Surrogate-model predictions

At the ML-estimated hybrid DFT (HSE06) level, the (N_i–Pd_Si) defect complex in Si (silicon) shows a complex binding energy (Pd_Si[0] + N_i[0] ⇌ (Pd_Si-N_i)[0], isolated defects minus complex) of 1.4 eV.
At the ML-predicted hybrid DFT (HSE06) level, the (W_In–S_P) defect complex in InP (indium phosphide) shows a complex binding energy (neutral pair from neutral constituents, isolated defects minus complex) of 0.5 eV.
At the surrogate hybrid DFT (HSE06) level, P on O's site next to interstitial H in monoclinic HfO2 [P21/c] (remark: shallow levels aren't counted) shows a transition level (8+/6+) above Ev of 0.85 eV.
According to estimated hybrid DFT (HSE06), the (Cu_i–Ga_Zn) defect complex in sphalerite (zinc sulfide) has a complex binding energy (Fermi energy at the valence band edge, isolated defects minus complex) of -0.72 eV.